Neural-network predictions (not simulated directly):

compound, symmetry, case, theory, remark, result
Sr2AlGa3As4, No. 2, Ti replacing Al, ML-r²SCAN+rVV10 with HSE06 band edges, further charges may be stable, transition level ε(-/0) measured from the VBM 0.81 eV
ZrGe/3C-SiC(110) Schottky junction, -, -, ML-r2SCAN, -, areal energy density of the interface 2.21 J/m^2
amorphous Ge29In15Te32Se24, -, -, ML-r²SCAN+rVV10, a learned potential made the glass, E_form -0.17 eV per atom
AgMgAsO4, No. 82, vanadium replacing As, ML-r²SCAN with HSE06 band edges, further charges may be stable, transition level ε(-/0) measured from the VBM 3.45 eV